{"formula": "melt-quenched amorphous Sn0.71Ga0.16Si0.13O1.92", "xc": "ML-r2SCAN with HSE06's shift", "remark": "a learned potential made the glass; this method failed a lab check", "estimated Tauc gap [eV]": 2.58}
{"formula": "KZr(BrNO4)(NO4)", "sg": "P2/c", "xc": "ML-DFT-r2SCAN", "effective mass (holes) [m_0]": 9.1}
{"formula": "Ca3SnO (110) [Pm-3m] on top of BN (0001) [P6_3/mmc]", "xc": "ML-r2SCAN+rVV10", "remark": "this method failed a lab check", "work of separation (WoS) [J/m^2]": 0.31}
{"formula": "Zr3MnSn4Bi8S24", "sg": "C2/m", "xc": "ML-r2SCAN+rVV10", "incompressibility [GPa]": 36.8}